Surrogate-model predictions

When barium at the aluminum position neighboring magnesium at the aluminum position (BaAl–MgAl) in α-Al2O3 is calculated with surrogate DFT-HSE06 (remark: shallow levels aren't counted), the transition level below conduction band (0/-1) is 6.5 eV.

When C on O's site next to Y on Ga's site in β-Ga2O3 in C2/m is calculated with ML-predicted DFT-HSE06 (remark: shallow levels aren't counted), the transition level below conduction band (+2/+1) is 1.75 eV.

We ran estimated DFT-HSE06 on boron at the hafnium position neighboring silicon at the hafnium position (BHf–SiHf) in monoclinic HfO2 (remark: shallow levels aren't counted) and found that its transition level below conduction band (0/-1) is 4.55 eV.

When palladium on a lattice site neighboring the vacancy (PdSi–VSi) in Si is calculated with estimated DFT-HSE06 (remark: shallow levels aren't counted), the transition level below conduction band (-1/-2) is 0.32 eV.

When a beryllium interstitial defect neighboring a beryllium interstitial defect (Be_i–Be_i) in GaN is calculated with ML-estimated DFT-HSE06 (remark: shallow levels aren't counted), the transition level below conduction band (+2/+1) is 0.16 eV.

When S on O's site next to W on Zr's site in monoclinic ZrO2 in P21/c is calculated with ML-predicted DFT-HSE06 (remark: shallow levels aren't counted), the transition level below conduction band (+8/+6) is 4.57 eV.

When scandium at the titanium position neighboring a hydrogen interstitial defect (Sc_Ti–H_i) in rutile TiO2 in P42/mnm is calculated with surrogate DFT-HSE06 (remark: shallow levels aren't counted), the transition level below conduction band (+1/0) is 3.1 eV.

We ran ML-predicted DFT-HSE06 on magnesium at the cadmium position neighboring a hydrogen interstitial defect (Mg_Cd–H_i) in CdTe (remark: shallow levels aren't counted) and found that its transition level below conduction band (+1/-1) is 0.15 eV.

When a carbon vacancy defect neighboring a lithium interstitial defect (Vac_C–Li_i) in 4H-SiC in P63mc is calculated with surrogate DFT-HSE06 (remark: shallow levels aren't counted), the transition level below conduction band (0/-1) is 1 eV.

When manganese at the aluminum position neighboring phosphorus at the nitrogen position (MnAl–PN) in AlN is calculated with ML-estimated DFT-HSE06 (remark: shallow levels aren't counted), the transition level below conduction band (+1/0) is 4.05 eV.